Within ML-r2SCAN+rVV10 with HSE06 band edges, P4mm BaTiO3(100) on R-3 CrI3(0001) is found to have a VBO (film − the substrate) of -0.59 eV.

a TbN(100)/trigonal SiO2(01-11) stack, lattice match 3 was studied in ML-r2SCAN+rVV10 with HSE06 band edges (remark: 4f levels left out), where its VBO (film − the substrate) equals 3.75 eV.

F-43m SiC(110) on C2/m AlNbO4(20-1) was studied in ML-r2SCAN+rVV10 with HSE06 band edges, where its VBO (film − the substrate) equals 1.65 eV.

Pmc21 InGaN2(010) [wurtzite (10-10)] on P2/c MgWO4(010) was studied in ML-r2SCAN+rVV10 with HSE06 band edges, where its VBO (film − the substrate) equals 2.65 eV.

a K2PtCl6(110)/CoCr2O4(100) stack was studied in ML-r2SCAN+rVV10 with HSE06 band edges, where its VBO (film − the substrate) equals -0.93 eV.

a Si(111)/SrV2O6(001) stack was studied in ML-r2SCAN+rVV10 with HSE06 band edges, where its VBO (film − the substrate) equals 3.19 eV.

Within ML-r2SCAN+rVV10 with HSE06 band edges, Cmc21 Ag2GeS3(010) on Fm-3m PbSe(111) is found to have a VBO (film − the substrate) of -1.26 eV.

a ThO2(111)/Sr2TiO4(001) stack, lattice match 2 was studied in ML-r2SCAN+rVV10 with HSE06 band edges, where its VBO (film − the substrate) equals -0.64 eV.

a Sb2Se3(100)/GdScO3(001) stack was studied in ML-r2SCAN+rVV10 with HSE06 band edges (remark: 4f levels left out), where its VBO (film − the substrate) equals 1.50 eV.

Within ML-r2SCAN+rVV10 with HSE06 band edges, Pn-3m SiC2N4(110) on R-3c Al2O3(01-12), fit 3 is found to have a VBO (film − the substrate) of 1.03 eV.

Within ML-r2SCAN+rVV10 with HSE06 band edges, Pca21 CoAsS(010) on P42/nmc HfO2(001), fit 2 is found to have a VBO (film − the substrate) of 2.75 eV.

a Cu2O(111)/FeP2(001) stack was studied in ML-r2SCAN+rVV10 with HSE06 band edges, where its VBO (film − the substrate) equals -0.20 eV.

a CaO(100)/CuInTe2(103) stack was studied in ML-r2SCAN+rVV10 with HSE06 band edges, where its VBO (film − the substrate) equals -1.73 eV.

Within ML-r2SCAN+rVV10 with HSE06 band edges, a PbSe(100)/CuInSe2(110) stack is found to have a VBO (film − the substrate) of 0.21 eV.

Within ML-r2SCAN+rVV10 with HSE06 band edges, a Ge4As2Te7(0001)/TbVO4(110) stack (remark: 4f levels left out) is found to have a VBO (film − the substrate) of 4.03 eV.

a HfO2(010) (Pbca)/Ba2HfS4(001) stack was studied in ML-r2SCAN+rVV10 with HSE06 band edges, where its VBO (film − the substrate) equals -1.80 eV.

I4/mmm Ba2HfS4(101) on Pnma BaI2(001) was studied in ML-r2SCAN+rVV10 with HSE06 band edges, where its VBO (film − the substrate) equals 0.50 eV.

Within ML-r2SCAN+rVV10 with HSE06 band edges, a RbNdS2(10-14)/Y3Al5O12(110) stack (remark: 4f levels left out) is found to have a VBO (film − the substrate) of 1.85 eV.

a LiF(100)/PoO2(110) stack was studied in ML-r2SCAN+rVV10 with HSE06 band edges, where its VBO (film − the substrate) equals -3.13 eV.

a BaMg2As2(0001)/orthorhombic BaTiO3(010) stack was studied in ML-r2SCAN+rVV10 with HSE06 band edges, where its VBO (film − the substrate) equals 3.15 eV.

Within ML-r2SCAN+rVV10 with HSE06 band edges, a Cu3AsS4(110)/Ge(100) stack is found to have a VBO (film − the substrate) of -0.55 eV.

Pnnm CaBr2(110) on Fd-3m Si(110) was studied in ML-r2SCAN+rVV10 with HSE06 band edges, where its VBO (film − the substrate) equals -2.71 eV.

a Ba3As14(001)/AlP(110) stack was studied in ML-r2SCAN+rVV10 with HSE06 band edges, where its VBO (film − the substrate) equals 0.27 eV.

Within ML-r2SCAN+rVV10 with HSE06 band edges, a Si3Ge(210) [diamond structure (310)]/BeS(110) stack is found to have a VBO (film − the substrate) of 2.38 eV.